Surrogate-model predictions

surrogate HSE06 run on diamond cubic Si (Fd-3m), interstitial Fe next to interstitial N (remark: shallow levels aren't counted) finished: transition level for +1/0 relative to the VBM = 0.55 eV
ML-estimated HSE06 run on polar orthorhombic HfO2, complex of substitutional N on the O site and the Te-on-O substitution at nearest-neighbour separation finished: binding energy (positive if they attract) (N_O(-1) + Te_O(+2) → N_O–Te_O(+1)) = 1.76 eV
estimated HSE06 run on hafnon, HfSiO4, nearest-neighbour pair of Cd on the Hf sublattice and the Y-on-Si substitution finished: pair binding energy (Cd_Hf(0) + Y_Si(+2) → Cd_Hf–Y_Si(+2)) = 0.97 eV
ML-estimated HSE06 run on molybdenite (MoS2) (P63/mmc), complex of the Se-on-S substitution and substitutional K on the Mo site at nearest-neighbour separation finished: binding energy (positive if they attract) (K_Mo(0) + Se_S(0) → K_Mo–Se_S(0)) = 0.2 eV